Learned estimates of DFT results:

| compound | method | remark | result |
|---|---|---|---|
| glassy Ag₁₄B₃₁Se₅₅ | ML-r2SCAN+rVV10 | a learned potential made the glass | gravimetric density 4.87 g/cm³ |
| non-crystalline Hf₁₆Ni₆₄Zr₂₀ | ML-r²SCAN | a learned potential made the glass | formation energy -0.35 eV/atom |